Machine-learning estimates, not calculations

Task: estimate the surrogate r2SCAN+rVV10 result for a film of P6_3/mmc Mg(0001) on Im-3m Cs(110).
Answer: work of separation per unit area 0.5 J/m2

Q: What does surrogate r2SCAN+rVV10 give for Pm-3m TbMg(100) on Fm-3m Ca(100)?
A: The work of separation per unit area is 1.6 J/m2.

Task: estimate the surrogate r2SCAN+rVV10 result for a film of Pm-3m LaPb3(111) on Immm Rb2PtS2(011) (remark: this method failed a lab check: work of separation).
Answer: work of separation per unit area 0.5 J/m2

Q: What does surrogate r2SCAN+rVV10 give for P63/mmc Zr(10-11) on P63/mmc NiSb(10-11)?
A: The work of separation per unit area is 3.8 J/m2.

Task: estimate the surrogate r2SCAN+rVV10 result for P-6m2 MoP(10-10) on P63/mmc SrAgP(10-12) (remark: this method failed a lab check: work of separation).
Answer: work of separation per unit area 1.6 J/m2

Task: estimate the surrogate r2SCAN+rVV10 result for a film of P4/nmm PaAs2(001) on Pm-3m CsPbBr3(100) (remark: this method failed a lab check: work of separation).
Answer: work of separation per unit area 0.9 J/m2

Task: estimate the surrogate r2SCAN+rVV10 result for a film of P6_3/mcm Ti5Si3(0001) on P-6m2 GaSe(0001) (remark: this method failed a lab check: work of separation).
Answer: work of separation per unit area 1.2 J/m2

Q: What does surrogate r2SCAN+rVV10 give for R-3m PtCoO2(0001) on P6/mmm NbB2(0001)?
A: The work of separation per unit area is 7.2 J/m2.

Task: estimate the surrogate r2SCAN+rVV10 result for a film of Pnma BaCl2(001) on Pnma BaCu2S2(001).
Answer: work of separation per unit area 0.6 J/m2

Task: estimate the surrogate r2SCAN+rVV10 result for a film of P6_3/mmc Mg(10-10) on Cmcm YSi(010).
Answer: work of separation per unit area 1.4 J/m2

Q: What does surrogate r2SCAN+rVV10 give for a film of P4/mmm NbRu(101) on P4/mmm FeNi(001)?
A: The work of separation per unit area is 5 J/m2.

Q: What does surrogate r2SCAN+rVV10 give for R-3m Ti5Al2C3(0001) on Fd-3m HfW2(111)?
A: The work of separation per unit area is 5.6 J/m2.